Estimates for ideal, clean interfaces

[surrogate r2SCAN+rVV10] P6/mmm HfB2(11-20) on P42/mnm IrO2(101): work of separation = 4 J/m²
[surrogate r2SCAN+rVV10] orthorhombic GeSe (100) grown on rhombohedral MgCN2 (11-20): work of separation = 0.4 J/m²